A fitted model's guesses for known or invented materials

With ML-HSE06+SOC, we obtain for AlAs0.875Sb0.125/Si0.09375Ge0.90625 on InP(110) (remark: this method failed a lab check) a conduction band step from AlAs0.875Sb0.125 to Si0.09375Ge0.90625 of -0.64 eV. With ML-HSE06+SOC, we obtain for In0.6875Al0.3125P/CdS0.75Te0.25 on GaSb(001) (remark: this method failed a lab check) a conduction band step from In0.6875Al0.3125P to CdS0.75Te0.25 of -0.41 eV. With ML-HSE06+SOC, we obtain for InAs0.4375P0.5625/AlAs0.4375Sb0.5625 on InP(110) (remark: this method failed a lab check) a conduction band step from InAs0.4375P0.5625 to AlAs0.4375Sb0.5625 of 0.69 eV. Calculations on the AlxGa1−xSb (x = 0.625)/GaSb interface, pseudomorphic on Al0.25Ga0.75Sb(110) with ML-HSE06+SOC (remark: this method failed a lab check) yield a conduction band step from Al0.625Ga0.375Sb to GaSb of -0.44 eV. Calculations on the InxGa1−xAs (x = 0.3125)/InxAl1−xP (x = 0.3125) interface, pseudomorphic on In0.25Al0.75As(001) with ML-HSE06+SOC (remark: this method failed a lab check) yield a conduction band step from In0.3125Ga0.6875As to In0.3125Al0.6875P of 0.38 eV. Calculations on the InxAl1−xP (x = 0.625)/Si1−xGex (x = 0.90625) interface, pseudomorphic on Ge(110) with ML-HSE06+SOC (remark: this method failed a lab check) yield a conduction band step from In0.625Al0.375P to Si0.09375Ge0.90625 of -0.22 eV. With ML-HSE06+SOC, we obtain for the AlxGa1−xAs (x = 0.25)/GaAs interface, pseudomorphic on In0.3125Ga0.6875P(001) (remark: this method failed a lab check) a conduction band step from Al0.25Ga0.75As to GaAs of -0.17 eV. With ML-HSE06+SOC, we obtain for GaAs0.5Sb0.5/AlAs0.9375Sb0.0625 on GaAs(001) (remark: this method failed a lab check) a conduction band step from GaAs0.5Sb0.5 to AlAs0.9375Sb0.0625 of -0.15 eV.